| compound | symmetry | functional | valence-band hole effective mass within the ab plane [m_0] |
|---|---|---|---|
| AlGeHSr | P3m1 | ML-r²SCAN | 0.35 |
| CuNa5O2Te | P4/mmm | ML-r²SCAN | 3.8 |
| B2F9MgRb3 | P-3m1 | ML-r²SCAN | 11.0 |
| high-temperature hexagonal Al2BaO4 | - | ML-r²SCAN | 7.2 |
| CrGeO6Sb | P-31c | ML-r²SCAN+U | 8.7 |
| O6Sc2TiV | R3 | ML-r²SCAN+U | 10.5 |
| Br2NaRb | R-3m | ML-r²SCAN+rVV10 | 2.84 |
| MgSc16Ge21S25 | R-3 | ML-r²SCAN | 0.60 |
| Pb3Sb2Se4Te2 | R-3m | ML-r²SCAN+rVV10 | 0.165 |
| Rb2Ca4AtIO12 | R-3 | ML-r²SCAN | 5.6 |
| Cu2H6Li3Na | P-3m1 | ML-r²SCAN | 0.82 |
| Al2GeO6Sr | R-3 | ML-r²SCAN | 2.89 |
| ClSSb | P4/nmm | ML-r²SCAN+rVV10 | 0.42 |
| Hf3O8Ti | I-42m | ML-r²SCAN | 1.94 |
| Li6O6RbTa | R-3m | ML-r²SCAN | 1.60 |
| Ba2LaNaSe4 | I4/mmm | ML-r²SCAN+rVV10 | 1.04 |
| CsAgNiBr4 | I-4 | ML-r²SCAN+U+rVV10 | 2.69 |
| Ho8O21Sr5Zn4 | I4/m | ML-r²SCAN | 3.5 |
| KCs2SbCl6 | R3 | ML-r²SCAN+rVV10 | 9.7 |
| Te4Tl2Zn | I-42m | ML-r²SCAN+rVV10 | 0.40 |
| CCl6K2La | I4/mmm | ML-r²SCAN+rVV10 | 3.9 |
| Ba2TiGeO6 | I4/mmm | ML-r²SCAN+U | 1.64 |
| Ge2NiS14Y6 | P3 | ML-r²SCAN | 4.3 |
| schuetteite (Hg3O6S) | P31 | ML-r²SCAN | 2.88 |